Rough figures, taken from calculations and perturbed at random.

If approximate PBE0 is used for Ga on Zn's site next to interstitial H in InGaZnO4 (P2/m, an ordered alloy), the resulting binding energy (positive if they attract) (Ga_Zn(+1) + H_i(+1) → Ga_Zn–H_i(+2)) is about -0.4 eV.
For the binding energy (positive if they attract) (Al_Hf(0) + v_O(+2) → Al_Hf–v_O(+2)) for an Al-for-Hf substitution next to a vacancy on the O sublattice in ordered Hf$_{0.5}$Zr$_{0.5}$O$_2$ (Pc, ordered alloy phase), the approximate HSE06 value is about 0.61 eV.
The approximate HSE06 data give the binding energy (positive if they attract) (Si_Al(-1) + Si_Al(+1) → Si_Al–Si_Al(0)) for a Si-for-Al substitution next to a Si-for-Al substitution in theta-aluminum(III) oxide (C2/m) as 1.54 eV.
Entry for N on C's site next to N on C's site in 4H-SiC (P63mc): approximate HSE06 binding energy (positive if they attract) (Fermi level at the valence band's top) = -0.55 eV.
The value we adopt for the approximate PBE0 binding energy (positive if they attract) (H_i(+1) + H_i(+1) → H_i–H_i(+2)) of H in an interstitial position next to H in an interstitial position in bixbyite yttrium sesquioxide is -0.61 eV.
The binding energy (positive if they attract) (Ge_La(+1) + Y_La(0) → Ge_La–Y_La(+1)) for a Ge-for-La substitution next to an Y-for-La substitution in A-type lanthanum sesquioxide, according to approximate HSE06, is about 0.50 eV.
Here the binding energy (positive if they attract) (Fermi level at the valence band's top) for a Ga-for-Zn substitution next to a Sn-for-Zn substitution in zinc monoxide (ZnO) is given by approximate HSE06 as -0.38 eV.
For a Hf-for-In substitution next to a W-for-In substitution in indium gallium zinc oxide (InGaZnO$_4$) (P2/m, ordered alloy phase), we find the approximate r2SCAN binding energy (positive if they attract) (Hf_In(+1) + W_In(+2) → Hf_In–W_In(+3)) to be -0.48 eV.
In the approximate PBE0 description of an Al-for-Si substitution next to an Y-for-Hf substitution in zircon-type hafnium(IV) silicate (remark: the host may rearrange around Al_Si–Y_Hf(+1)), the binding energy (positive if they attract) (Al_Si(+1) + Y_Hf(0) → Al_Si–Y_Hf(+1)) is 0.74 eV.
The short answer is that the approximate HSE06 binding energy (positive if they attract) (Fermi level at mid-gap) for a substitutional B atom next to Li in an interstitial position in elemental silicon (Si) is 0.66 eV.
For the binding energy (positive if they attract) (Fermi level at mid-gap) of La on Hf's site next to N on O's site in HfO2 (Pca21), approximate HSE06 yields about -0.68 eV.
The binding energy (positive if they attract) (Ga_As(+1) + Si_As(-1) → Ga_As–Si_As(0)) that approximate HSE06 assigns to a Ga antisite on the As site next to a Si-for-As substitution in gallium monoarsenide (GaAs) is about 0.57 eV.
